Surrogate-model predictions for materials that may not exist (not calculations):

## Si2As2O7 in Cmcm, no. 63, hydrogen incorporated on the oxygen sublattice
ML-r2SCAN with HSE06 band edges results
remark: further charges may be stable
(0/+) donor level above the valence band: 2.79 eV

## chalcopyrite MgGeP2, germanium-on-magnesium antisite
ML-HSE06 results
remark: further charges may be stable
(0/+) donor level above the valence band: 1.35 eV

## CdC4N2H4Cl2 in C2/m, no. 12, selenium incorporated on the chlorine sublattice
ML-r2SCAN+rVV10 with HSE06 band edges results
remark: further charges may be stable
(0/+) donor level above the valence band: 1.54 eV

## Cd2MgS3 in Cc, no. 9, magnesium self-interstitial
ML-r2SCAN with HSE06 band edges results
remark: further charges may be stable
(0/+) donor level above the valence band: 2.78 eV